Predictions of a model fitted to DFT for possibly hypothetical materials (not first-principles results).

ML-r2SCAN+rVV10 gives amorphous Si43Ca31Zr26 oxide (remark: a learned potential made the glass) a mass density of 3.40 g/cm3.
ML-r2SCAN+U+rVV10 predicts that WAc$_{2}$O$_{6}$ (P2$_{1}$2$_{1}$2) has an estimated band gap of 3.70 eV.